Surrogate-model predictions for real and hypothetical materials

Task: estimate the ML-r2SCAN meta-GGA result for Rb6SrF8 (Fm-3m).
Answer: Young's modulus (Y) 34 GPa

Q: What does ML-r2SCAN meta-GGA give for Sr4Si23 (Pm-3n)?
A: The Young's modulus (Y) is 118 GPa.

Q: What does ML-r²SCAN+rVV10 give for YbB3O6 (C2)?
A: The Young's modulus (Y) is 107 GPa.

Q: What does ML-r2SCAN meta-GGA give for WPt6Cu5 (Cmmm)?
A: The Young's modulus (Y) is 218 GPa.

Q: What does ML-r²SCAN+rVV10 give for Sr4Ru4O11 (Pm)?
A: The Young's modulus (Y) is 184 GPa.

Q: What does ML-r2SCAN meta-GGA give for HoHf2O5I (Cmmm)?
A: The Young's modulus (Y) is 121 GPa.

Task: estimate the ML-GGA-PBEsol result for Ti4MoP4 (P-6m2).
Answer: Young's modulus (Y) 247 GPa

Q: What does ML-r²SCAN+U give for AlAuF6 (R-3)?
A: The Young's modulus (Y) is 72 GPa.

Task: estimate the ML-r²SCAN+rVV10 result for CrAuAl (P6_3/mmc).
Answer: Young's modulus (Y) 152 GPa

Task: estimate the ML-r2SCAN meta-GGA result for K6Si43H6 (R32).
Answer: Young's modulus (Y) 114 GPa

Task: estimate the ML-r²SCAN+rVV10 result for Rb3NbO2Se2 (Pnma).
Answer: Young's modulus (Y) 25 GPa

Task: estimate the ML-r2SCAN meta-GGA result for Ti6Zn16Si7 (Fm-3m).
Answer: Young's modulus (Y) 170 GPa

Task: estimate the ML-r2SCAN meta-GGA result for LiAcMgN2 (P2/m).
Answer: Young's modulus (Y) 145 GPa

Q: What does ML-r²SCAN+rVV10 give for Sr4YON4 (I4/m)?
A: The Young's modulus (Y) is 112 GPa.

Task: estimate the ML-r²SCAN+rVV10 result for Rb2Li2HfO4 (P-1).
Answer: Young's modulus (Y) 59 GPa

Task: estimate the ML-r2SCAN meta-GGA result for La8Cu3Pd4Pt4Au (Cm).
Answer: Young's modulus (Y) 64 GPa